# Learned estimates of DFT results for known or invented materials

SrSnP2Au2Se8O2 in P-1 was studied in ML-r2SCAN, where its hole mass equals 1.4 m₀.

TaO(VO4) in Pna21 was studied in ML-r2SCAN, where its hole mass equals 3 m₀.

Within ML-r2SCAN, triclinic TeOCl<sub>2</sub> in P1 is found to have a hole mass of 2.7 m₀.

tetragonal BaAgScF<sub>6</sub> in P4<sub>2</sub>nm was studied in ML-r2SCAN, where its hole mass equals 12 m₀.